{"formula": "crystalline Ti₃HfC₄/amorphous alumina", "xc": "ML-r2SCAN", "remark": "a learned potential made the glass; this method failed a lab check", "effective work function of the metal on the dielectric [eV]": 4.71}
{"formula": "largely disordered Cr₃Ca/amorphous alumina, with 4.5 interfacial O atoms per nm²", "xc": "ML-r2SCAN", "remark": "a learned potential made the glass; this method failed a lab check", "effective work function of the metal on the dielectric [eV]": 3.28}
{"formula": "crystalline NbZrN2 on amorphous ZrO2", "xc": "ML-r2SCAN", "remark": "a learned potential made the glass; this method failed a lab check", "effective work function of the metal on the dielectric [eV]": 3.52}
{"formula": "crystalline Sb3Mo on amorphous ZrO2", "xc": "ML-r2SCAN", "remark": "a learned potential made the glass; this method failed a lab check", "effective work function of the metal on the dielectric [eV]": 4.55}
{"formula": "V₃W/amorphous silica", "xc": "ML-r2SCAN", "remark": "a learned potential made the glass; this method failed a lab check", "effective work function of the metal on the dielectric [eV]": 3.97}
{"formula": "crystalline HfTaN2 on amorphous SiO2", "xc": "ML-r2SCAN", "remark": "a learned potential made the glass; this method failed a lab check", "effective work function of the metal on the dielectric [eV]": 4.52}
{"formula": "crystalline W₃Zr/amorphous hafnium silicate", "xc": "ML-r2SCAN", "remark": "a learned potential made the glass; this method failed a lab check", "effective work function of the metal on the dielectric [eV]": 4.09}
{"formula": "In₃Sn/amorphous hafnium oxide", "xc": "ML-r2SCAN", "remark": "a learned potential made the glass; this method failed a lab check", "effective work function of the metal on the dielectric [eV]": 4.03}